Estimates, from a fitted model

For each compound: ML-estimated ion-clamped dielectric constant; ML-estimated Debye temperature [K]
V2Te3O8 is 4.6 310
Nd0.3Y0.7TaO4 is 4.4 430
ZrNF is 5.2 510
Tl2GeSe4 (C2/m) is 9 140
Zr3PbO8 (I-42m) is 5.0 390
Pr2Cd3Se6 is 7.7 200
Sr1.88Ca0.12I2O is 3.6 160
PbZr0.17Ti0.83O3 is 5.8 310
GaFeNiS4 is 10 330
PrNi0.8Co0.2Bi is 17 220
Cs0.98K0.02F is 2.2 170
Na2Yb2Eu3Se7 is 6.1 210
ZrPCl is 7.2 270
SrMg2P2 is 6.9 420
Sm3AlNiS7 is 6.2 300
BrCl3 is 3.9 140
ErTaMnBi4S11 is 11 220
Zr2SnPtS8 is 8 250
Ir3S8 is 13 380
Pb3BaTa2O9 is 5.7 290
Tb0.75Sm0.25H3O3 is 3.2 400
Na2ZnSnSe4 is 5.6 190
Bi0.1La0.9VO4 is 4.3 370
CeC3O5 is 2.8 310